In HoPrGeO4 the ML-estimated bandgap is 3.21 eV at room temperature.

In AuF3Hg5IO4Te8 the ML-estimated mean atomic volume is 24.2 Å³ at room temperature.

In CePdSn5 the ML-estimated linear coefficient of thermal expansion is 25.9 10⁻⁶/K at room temperature.

In Y4InLuS9 the ML-estimated transverse sound velocity v_T is 2.23 km/s at room temperature.

In Cu10Zn0.5Hg1.5Sb4S13 [I-43m] the ML-estimated lattice parameter is 12.64 ångströms at room temperature.

In Cr2O8SbTa the ML-estimated bulk modulus is 201 GPa at room temperature.

In GdS2Tl the ML-estimated bandgap is 1.92 eV at room temperature.

In Sr2GeTe2S2 the ML-estimated bandgap is 1.40 eV at room temperature.

In Ge20V2Y the ML-estimated Debye temperature θ_D is 330 K at room temperature.

In P4Y5 the ML-estimated enthalpy of formation from the elements is -1.53 eV/atom at room temperature.

In Rb0.08K0.92F the ML-estimated bandgap is 10.37 eV at room temperature.

In AgEu3Ge2PSe9 the ML-estimated bandgap is 2.27 eV at room temperature.